- Ni(111) in contact with B-ended aluminium diboride-structured ScB2(11−21): ML-r²SCAN+rVV10 (remark: this method failed a lab check) work of adhesion Wad (at most 2γ_metal) 4.76 J/m^2
- CoAl(110) in contact with rutile-structured ZnF2(110): ML-r²SCAN+rVV10 (remark: this method failed a lab check) work of adhesion Wad (at most 2γ_metal) 0.82 J/m^2
- Tl(0001) in contact with anti-anatase-structured Mo2N(001): ML-r²SCAN+rVV10 (remark: this method failed a lab check) work of adhesion Wad (at most 2γ_metal) 0.93 J/m^2
- Pt3Sn(111) on TiN(110) (rock salt structure): ML-r²SCAN+rVV10 (remark: this method failed a lab check) work of adhesion Wad (at most 2γ_metal) 3.16 J/m^2